At the ML-r2SCAN+rVV10 level, I4/mcm CoSn2(101) on P42/mnm TaO2(100) (remark: this method failed a lab check) shows a work of separation (WoS) of 0.73 J/m2.